ML estimates for real and hypothetical materials:

Al0.75Ga0.25As/Al0.9375Ga0.0625As on GaAs(001) was studied in ML-HSE06 + SOC (remark: this method failed a lab check), where its Ev(Al₀.₇₅Ga₀.₂₅As) - Ev(Al₀.₉₃₇₅Ga₀.₀₆₂₅As) equals 0.11 eV. Within ML-HSE06 + SOC, AlSb/AlAs0.125Sb0.875 on GaAs0.0625Sb0.9375(001) (remark: this method failed a lab check) is found to have an Ev(AlSb) - Ev(AlAs₀.₁₂₅Sb₀.₈₇₅) of 0.10 eV. Within ML-HSE06 + SOC, Ga₀.₁₈₇₅Al₀.₈₁₂₅P/aluminum phosphide, pseudomorphic on GaAs(001) (remark: this method failed a lab check) is found to have an Ev(Al₀.₈₁₂₅Ga₀.₁₈₇₅P) - Ev(AlP) of 0.11 eV. MgS0.5Se0.5/In0.125Al0.875P0.9375Sb0.0625 on Ge(110) was studied in ML-HSE06 + SOC (remark: this method failed a lab check), where its Ev(MgS₀.₅Se₀.₅) - Ev(In₀.₁₂₅Al₀.₈₇₅P₀.₉₃₇₅Sb₀.₀₆₂₅) equals -1.67 eV. MgTe₀.₁₈₇₅Se₀.₈₁₂₅/indium phosphide, pseudomorphic on AlAs₀.₁₂₅Sb₀.₈₇₅(001) was studied in ML-HSE06 + SOC (remark: this method failed a lab check), where its Ev(MgSe₀.₈₁₂₅Te₀.₁₈₇₅) - Ev(InP) equals -0.97 eV. GaP/Al0.125Ga0.875As0.875P0.125 on Al0.25Ga0.75P(001) was studied in ML-HSE06 + SOC (remark: this method failed a lab check), where its Ev(GaP) - Ev(Al₀.₁₂₅Ga₀.₈₇₅As₀.₈₇₅P₀.₁₂₅) equals -0.57 eV. InP0.6875Sb0.3125/Al0.25Ga0.75Sb on In0.875Al0.125P(110) was studied in ML-HSE06 + SOC (remark: this method failed a lab check), where its Ev(InP₀.₆₈₇₅Sb₀.₃₁₂₅) - Ev(Al₀.₂₅Ga₀.₇₅Sb) equals -0.44 eV. GaSb₀.₆₈₇₅As₀.₃₁₂₅/InSb₀.₃₁₂₅P₀.₆₈₇₅, pseudomorphic on GaAs₀.₁Sb₀.₉(110) was studied in ML-HSE06 + SOC (remark: this method failed a lab check), where its Ev(GaAs₀.₃₁₂₅Sb₀.₆₈₇₅) - Ev(InP₀.₆₈₇₅Sb₀.₃₁₂₅) equals 0.37 eV. Ga₀.₈₇₅Al₀.₁₂₅P/Mg₀.₇₅Cd₀.₂₅S, pseudomorphic on GaAs(110) was studied in ML-HSE06 + SOC (remark: this method failed a lab check), where its Ev(Al₀.₁₂₅Ga₀.₈₇₅P) - Ev(Cd₀.₂₅Mg₀.₇₅S) equals 1.87 eV. Cd₀.₉₃₇₅Zn₀.₀₆₂₅Se/gallium antimonide, pseudomorphic on InAs(110) was studied in ML-HSE06 + SOC (remark: this method failed a lab check), where its Ev(Zn₀.₀₆₂₅Cd₀.₉₃₇₅Se) - Ev(GaSb) equals -1.51 eV. Within ML-HSE06 + SOC, Ga₀.₈₁₂₅Al₀.₁₈₇₅As/GaP₀.₈₁₂₅As₀.₁₈₇₅, pseudomorphic on InP(001) (remark: this method failed a lab check) is found to have an Ev(Al₀.₁₈₇₅Ga₀.₈₁₂₅As) - Ev(GaAs₀.₁₈₇₅P₀.₈₁₂₅) of 0.05 eV. Within ML-HSE06 + SOC, AlSb₀.₅As₀.₅/In₀.₅Al₀.₁₈₇₅Ga₀.₃₁₂₅As₀.₈₁₂₅Sb₀.₁₈₇₅, pseudomorphic on GaAs(001) (remark: this method failed a lab check) is found to have an Ev(AlAs₀.₅Sb₀.₅) - Ev(In₀.₅Al₀.₁₈₇₅Ga₀.₃₁₂₅As₀.₈₁₂₅Sb₀.₁₈₇₅) of -0.17 eV. Al₀.₆₈₇₅Ga₀.₃₁₂₅As₀.₄₃₇₅P₀.₁₈₇₅Sb₀.₃₇₅/GaP₀.₃₁₂₅As₀.₆₈₇₅, pseudomorphic on GaAs(001) was studied in ML-HSE06 + SOC (remark: this method failed a lab check), where its Ev(Al₀.₆₈₇₅Ga₀.₃₁₂₅As₀.₄₃₇₅P₀.₁₈₇₅Sb₀.₃₇₅) - Ev(GaAs₀.₆₈₇₅P₀.₃₁₂₅) equals 0.27 eV. In0.125Ga0.875P/Si0.65625Ge0.34375 on Si0.96875Ge0.03125(001) was studied in ML-HSE06 + SOC (remark: this method failed a lab check), where its Ev(In₀.₁₂₅Ga₀.₈₇₅P) - Ev(Si₀.₆₅₆₂₅Ge₀.₃₄₃₇₅) equals -0.40 eV. AlAs0.75Sb0.25/In0.125Ga0.875As0.875P0.125 on GaAs(110) was studied in ML-HSE06 + SOC (remark: this method failed a lab check), where its Ev(AlAs₀.₇₅Sb₀.₂₅) - Ev(In₀.₁₂₅Ga₀.₈₇₅As₀.₈₇₅P₀.₁₂₅) equals -0.05 eV. Within ML-HSE06 + SOC, GaP₀.₂₅As₀.₇₅/Al₀.₇₅Ga₀.₂₅As₀.₆₈₇₅Sb₀.₃₁₂₅, pseudomorphic on GaAs(001) (remark: this method failed a lab check) is found to have an Ev(GaAs₀.₇₅P₀.₂₅) - Ev(Al₀.₇₅Ga₀.₂₅As₀.₆₈₇₅Sb₀.₃₁₂₅) of -0.22 eV. GaP₀.₁₂₅As₀.₈₇₅/germanium, pseudomorphic on Al₀.₃₁₂₅Ga₀.₆₈₇₅P(001) was studied in ML-HSE06 + SOC (remark: this method failed a lab check), where its Ev(GaAs₀.₈₇₅P₀.₁₂₅) - Ev(Ge) equals -0.70 eV. GaAs0.5Sb0.5/In0.4375Ga0.5625As0.8125Sb0.1875 on InP0.9375Sb0.0625(001) was studied in ML-HSE06 + SOC (remark: this method failed a lab check), where its Ev(GaAs₀.₅Sb₀.₅) - Ev(In₀.₄₃₇₅Ga₀.₅₆₂₅As₀.₈₁₂₅Sb₀.₁₈₇₅) equals 0.18 eV. Within ML-HSE06 + SOC, zinc sulfide/Mg₀.₁₈₇₅Cd₀.₈₁₂₅Te, pseudomorphic on CdSe₀.₂₅Te₀.₇₅(110) (remark: this method failed a lab check) is found to have an Ev(ZnS) - Ev(Cd₀.₈₁₂₅Mg₀.₁₈₇₅Te) of -0.42 eV. Ga₀.₈₁₂₅Al₀.₁₈₇₅Sb/Al₀.₆₂₅Ga₀.₃₇₅As₀.₈₁₂₅Sb₀.₁₈₇₅, pseudomorphic on CdSe₀.₇₅Te₀.₂₅(110) was studied in ML-HSE06 + SOC (remark: this method failed a lab check), where its Ev(Al₀.₁₈₇₅Ga₀.₈₁₂₅Sb) - Ev(Al₀.₆₂₅Ga₀.₃₇₅As₀.₈₁₂₅Sb₀.₁₈₇₅) equals 0.41 eV. Within ML-HSE06 + SOC, Cd₀.₃₇₅Zn₀.₆₂₅Se/In₀.₆₈₇₅Al₀.₃₁₂₅As₀.₅Sb₀.₅, pseudomorphic on MgS₀.₅Se₀.₅(001) (remark: this method failed a lab check) is found to have an Ev(Zn₀.₆₂₅Cd₀.₃₇₅Se) - Ev(In₀.₆₈₇₅Al₀.₃₁₂₅As₀.₅Sb₀.₅) of -1.46 eV. Within ML-HSE06 + SOC, indium arsenide/In₀.₂₅Al₀.₂₅Ga₀.₅As₀.₆₈₇₅Sb₀.₃₁₂₅, pseudomorphic on GaSb(110) (remark: this method failed a lab check) is found to have an Ev(InAs) - Ev(In₀.₂₅Al₀.₂₅Ga₀.₅As₀.₆₈₇₅Sb₀.₃₁₂₅) of -0.26 eV. Within ML-HSE06 + SOC, gallium arsenide/AlSb₀.₀₆₂₅As₀.₉₃₇₅, pseudomorphic on In₀.₅Al₀.₅As₀.₃₇₅P₀.₆₂₅(001) (remark: this method failed a lab check) is found to have an Ev(GaAs) - Ev(AlAs₀.₉₃₇₅Sb₀.₀₆₂₅) of 0.50 eV. Ga₀.₆₈₇₅Al₀.₃₁₂₅As/Al₀.₈₇₅Ga₀.₁₂₅As₀.₉₃₇₅Sb₀.₀₆₂₅, pseudomorphic on In₀.₂₅Al₀.₇₅Sb(001) was studied in ML-HSE06 + SOC (remark: this method failed a lab check), where its Ev(Al₀.₃₁₂₅Ga₀.₆₈₇₅As) - Ev(Al₀.₈₇₅Ga₀.₁₂₅As₀.₉₃₇₅Sb₀.₀₆₂₅) equals 0.22 eV. Within ML-HSE06 + SOC, Ga₀.₃₁₂₅In₀.₆₈₇₅P/Ga₀.₄₃₇₅Al₀.₅₆₂₅As, pseudomorphic on GaAs(001) (remark: this method failed a lab check) is found to have an Ev(In₀.₆₈₇₅Ga₀.₃₁₂₅P) - Ev(Al₀.₅₆₂₅Ga₀.₄₃₇₅As) of -0.09 eV. Within ML-HSE06 + SOC, In₀.₁₂₅Al₀.₅₆₂₅Ga₀.₃₁₂₅As/indium antimonide, pseudomorphic on GaAs(001) (remark: this method failed a lab check) is found to have an Ev(In₀.₁₂₅Al₀.₅₆₂₅Ga₀.₃₁₂₅As) - Ev(InSb) of -1.65 eV. Within ML-HSE06 + SOC, ZnSe₀.₆₈₇₅S₀.₃₁₂₅/Cd₀.₃₇₅Mg₀.₆₂₅S₀.₈₇₅Se₀.₁₂₅, pseudomorphic on InAs₀.₀₆₂₅P₀.₉₃₇₅(001) (remark: this method failed a lab check) is found to have an Ev(ZnS₀.₃₁₂₅Se₀.₆₈₇₅) - Ev(Cd₀.₃₇₅Mg₀.₆₂₅S₀.₈₇₅Se₀.₁₂₅) of 0.95 eV. Cd₀.₄₃₇₅Zn₀.₅₆₂₅Se/In₀.₁₈₇₅Ga₀.₈₁₂₅As₀.₂₅P₀.₇₅, pseudomorphic on In₀.₃₇₅Ga₀.₆₂₅As(001) was studied in ML-HSE06 + SOC (remark: this method failed a lab check), where its Ev(Zn₀.₅₆₂₅Cd₀.₄₃₇₅Se) - Ev(In₀.₁₈₇₅Ga₀.₈₁₂₅As₀.₂₅P₀.₇₅) equals -0.68 eV. Within ML-HSE06 + SOC, Al₀.₉₃₇₅Ga₀.₀₆₂₅As₀.₀₆₂₅Sb₀.₉₃₇₅/In₀.₅₆₂₅Ga₀.₄₃₇₅As₀.₁₂₅Sb₀.₈₇₅, pseudomorphic on GaSb(110) (remark: this method failed a lab check) is found to have an Ev(Al₀.₉₃₇₅Ga₀.₀₆₂₅As₀.₀₆₂₅Sb₀.₉₃₇₅) - Ev(In₀.₅₆₂₅Ga₀.₄₃₇₅As₀.₁₂₅Sb₀.₈₇₅) of -0.56 eV. GaSb/In0.1875Al0.5625Ga0.25As on Al0.75Ga0.25As(001) was studied in ML-HSE06 + SOC (remark: this method failed a lab check), where its Ev(GaSb) - Ev(In₀.₁₈₇₅Al₀.₅₆₂₅Ga₀.₂₅As) equals 1.41 eV. CdSe/MgS0.4375Te0.5625 on CdSe0.875Te0.125(001) was studied in ML-HSE06 + SOC (remark: this method failed a lab check), where its Ev(CdSe) - Ev(MgS₀.₄₃₇₅Te₀.₅₆₂₅) equals 0.00 eV. Within ML-HSE06 + SOC, CdS₀.₃₇₅Se₀.₅₆₂₅Te₀.₀₆₂₅/Ga₀.₅₆₂₅Al₀.₄₃₇₅Sb, pseudomorphic on GaP₀.₁₂₅Sb₀.₈₇₅(001) (remark: this method failed a lab check) is found to have an Ev(CdS₀.₃₇₅Se₀.₅₆₂₅Te₀.₀₆₂₅) - Ev(Al₀.₄₃₇₅Ga₀.₅₆₂₅Sb) of -1.41 eV.